Rough figures, taken from calculations and perturbed at random.

In this work, the charge-state transition level (-/2-) under the CBM for a substitutional F impurity at the O site adjacent to a substitutional Si impurity at the Hf site in HfZrO4 (Pc, modeled as an ordered alloy) (remark: some electrons of F_O–Si_Hf(-2) may be the host's own) at the approximate HSE06 level is about 0.16 eV.
For a system consisting of Si on C's site next to Si on C's site in 4H-SiC (P63mc), the approximate HSE06 charge-state transition level (+/0) under the CBM is about 2.28 eV.
Next is a substitutional Mg impurity at the Hf site adjacent to a substitutional Ti impurity at the Hf site in HfZrO4 (Pc, modeled as an ordered alloy), where approximate HSE06 puts the charge-state transition level (2-/3-) under the CBM at 0.6 eV.
For the charge-state transition level (-/2-) under the CBM of Be on Al's site next to C on N's site in wurtzite AlN (P63mc), approximate HSE06 yields about 2.3 eV.
The table lists the approximate HSE06 charge-state transition level (+/0) under the CBM for Y on Al's site next to a vacancy of Al in wurtzite AlN (P63mc) (remark: Y_Al–v_Al(+1) can rearrange into a lower defect; Y_Al–v_Al can rearrange into a lower defect; the host may rearrange around Y_Al–v_Al(+1)) as 4.56 eV.
As for a substitutional Ga impurity at the Zr site in monoclinic ZrO2 (P21/c) (remark: the host may rearrange around Ga_Zr(+1); the host may rearrange around Ga_Zr(+2)), the charge-state transition level (2+/+) under the CBM with approximate HSE06 comes out at 5.0 eV.
Going by approximate HSE06, the charge-state transition level (0/-) under the CBM for a substitutional Si impurity at the Sc site adjacent to a substitutional Zr impurity at the Sc site in cubic Sc2O3 (Ia-3) should be about 0.84 eV.
The approximate HSE06 number for the charge-state transition level (0/-) under the CBM of a substitutional Zn impurity at the Y site in C-type Y2O3 is 4.87 eV.
